an ML model of a learned potential predicts that non-crystalline Ge0.07Si0.12As0.27Te0.13Se0.41 has a density of 4.07 g/cm³.

an ML model of a learned potential gives non-crystalline Ga0.08As0.23Te0.38Se0.31 a density of 4.99 g/cm³.

an ML model of a learned potential gives non-crystalline La0.46Si0.29Al0.15Ti0.1O1.695 a density of 4.61 g/cm³.

an ML model of a learned potential gives non-crystalline As0.14Te0.72Se0.14 a density of 5.49 g/cm³.

an ML model of a learned potential predicts that non-crystalline Al0.53Si0.24Ta0.16Y0.07O1.78 has a density of 3.82 g/cm³.

an ML model of a learned potential gives non-crystalline SiMgOxNy (Si:Mg = 69:31, O:N = 72:28) a density of 2.67 g/cm³.

an ML model of a learned potential predicts that non-crystalline SiScTiOxNy (Si:Sc:Ti = 58:26:16, O:N = 93:7) has a density of 2.82 g/cm³.

an ML model of a learned potential gives non-crystalline As0.28Se0.72 a density of 4.21 g/cm³.

an ML model of a learned potential gives glassy Si–Al–La–O (29.1 at.% Si, 3.1 at.% Al, 2.1 at.% La and 65.8 at.% O) a density of 2.46 g/cm³.

an ML model of a learned potential gives non-crystalline Si0.13Te0.24Se0.63 a density of 4.19 g/cm³.

an ML model of a learned potential predicts that non-crystalline Ta0.46Mg0.38La0.12Si0.04O1.79 has a density of 6.07 g/cm³.

an ML model of a learned potential gives non-crystalline Al0.6Si0.32Sc0.08O1.66 a density of 2.72 g/cm³.